Cu2Mg7Pb9N18 (space group C2/m) by ML-r2SCAN -> largest local moment 0.4 Bohr magnetons